Values estimated by a neural network for real and hypothetical materials (not first-principles results).

The (001) surface plane of LiAlGe (space group P4/nmm) was studied in ML-RPBE, where its adsorption energy of H by RPBE equals 0.7 eV.

Pt5Ga3/GaSb(001) was studied in ML-r2SCAN, where its interface energy equals 0.3 J/m².